Estimates, from a fitted model

Columns: ML-estimated formation enthalpy [eV/atom]; ML-estimated thermal conductivity [W/m·K]; ML-estimated incompressibility [GPa]
Zr5P4 (zirconium phosphide) | -1.4, 11.2, 144
BaPtF6 | -2.6, 1.20, 42.5
cubic rubidium hexabromoplatinate (Rb2PtBr6) (Fm-3m) | -1.2, 0.65, 13.8
Pt8Sn (I4/mmm) | -0.16, 28.9, 254
NbMnAl | -0.32, 8.0, 158
Ga-V-Ni compound GaV2Ni2 | -0.25, 7.9, 173
Li3InN2 (lithium indium nitride) | -0.49, 7.9, 89
Sb3W5 | 0.13, 10.5, 172
Ho5Te7 (holmium telluride) | -1.6, 1.22, 45.6
La-Al compound La5Al4 | -0.44, 1.33, 52
RuNi2Ge (ruthenium nickel germanide) | -0.25, 13.7, 206
Na3AuSe2 (sodium gold selenide) | -1.0, 1.27, 24.2
ReGe12 (rhenium germanide) | 0.02, 12.6, 89
Tb2Se3 | -2.1, 1.36, 75
Nd2CrN3 (neodymium chromium nitride) | -1.4, 3.70, 149
NO3 | -0.03, 3.27, 8.5